A fitted model's guesses:

Calculations on PuPbF6 [R-3] with ML-r2SCAN+rVV10 yield a hole effective mass of 4.2 m0. With ML-r2SCAN, we obtain for Ca3SiP4 [Pnma] a hole effective mass of 0.71 m0. Calculations on Ba2ZnBiSb [Cmc21] with ML-r2SCAN+rVV10 yield a hole effective mass of 0.313 m0. With ML-r2SCAN, we obtain for BaGeV2O8 [Fmmm] a hole effective mass of 2.93 m0. Calculations on Fe4H11C6SO2F3 [P21] with ML-r2SCAN+rVV10 yield a hole effective mass of 27.9 m0. Calculations on RuSeS [P21/c] with ML-HSE06 with spin-orbit coupling where it matters, averaged at 300 K, over all directions yield a HSE06 mean hole effective mass mh* of 0.95 m0. Calculations on Sc2SnO5 [Cmcm] with ML-r2SCAN yield a hole effective mass of 1.98 m0. Calculations on HgReCa3RbCs2H12 [I4/mcm] with ML-r2SCAN yield a hole effective mass of 5.7 m0. With ML-r2SCAN, we obtain for TlBC4N4 [I41/a] a hole effective mass of 5.7 m0. With ML-r2SCAN+rVV10, we obtain for As30H38Te12 [P-1] a hole effective mass of 1.65 m0. With ML-r2SCAN+rVV10, we obtain for Sn3SrTe4 [P4/mmm] a hole effective mass of 0.120 m0. With ML-r2SCAN+rVV10, we obtain for BaAsSe3 [P21/c] a hole effective mass of 1.81 m0. Calculations on AgYSiS3 [Cmcm] with ML-r2SCAN yield a hole effective mass of 0.73 m0. With ML-r2SCAN+rVV10, we obtain for BiMgBaCl [R-3m] a hole effective mass of 0.94 m0. With ML-r2SCAN+rVV10, we obtain for LuNaFr2I6 [Fm-3m] a hole effective mass of 1.24 m0. With ML-r2SCAN, we obtain for Sr2GeF8 [C2/m] a hole effective mass of 7.3 m0.